A fitted model's guesses for materials that may not exist

ML-r2SCAN+rVV10 and PBEsol+U run on nickel indium sulfide (space group P-3m1) finished: highest polar longitudinal optical phonon frequency = 378 cm-1
ML-r²SCAN run on scandium molybdenum carbide (Sc5Mo2C7) (space group Cmmm) finished: elastic modulus c12 = 95 GPa